Estimates for ideal, clean interfaces

We ran estimated r²SCAN+rVV10 on a cubic TiIr3(111)/face-centered cubic Pd(100) junction and found that its work of separation is 4.45 J/m².

When a cubic BaMoO3(110)/cubic AuZn(110) junction is calculated with estimated r²SCAN+rVV10, the work of separation is 1.3 J/m².

We ran estimated r²SCAN+rVV10 on a scheelite-type CaZnF4(101)/tetragonal Ba2TiSi2O8(110) junction and found that its work of separation is 1.57 J/m².

When a γ-Ni(111)/tetragonal Hf3Ge2(111) junction is calculated with estimated r²SCAN+rVV10, the work of separation is 3.82 J/m².

We ran estimated r²SCAN+rVV10 on an orthorhombic Ti3B4(001)/tetragonal MoO2(100) junction and found that its work of separation is 2.8 J/m².

When a cubic CoSi2(110)/zircon-type HfSiO4(101) junction is calculated with estimated r²SCAN+rVV10 (remark: this method failed a lab check: work of separation), the work of separation is 0.96 J/m².

When a tetragonal NbAs(001)/B1 LiH(100) junction is calculated with estimated r²SCAN+rVV10 (remark: this method failed a lab check: work of separation), the work of separation is 1.23 J/m².

We ran estimated r²SCAN+rVV10 on Pm-3m PaIr3(100) on Pm-3n Nb3Ge(100) and found that its work of separation is 5.96 J/m².

We ran estimated r²SCAN+rVV10 on I41/a CaZnF4(101) on Fm-3m LaN(100) and found that its work of separation is 1.27 J/m².

When a tetragonal TaO2(101)/orthorhombic Cu2SnTe3(121) junction is calculated with estimated r²SCAN+rVV10, the work of separation is 1.36 J/m².

We ran estimated r²SCAN+rVV10 on P6/mmm NbB2(11-20) on P63/mmc V2GaC(0001) and found that its work of separation is 4.91 J/m².

When a hexagonal Ta3AlC2(0001)/rutile-type IrO2(110) junction is calculated with estimated r²SCAN+rVV10, the work of separation is 4.86 J/m².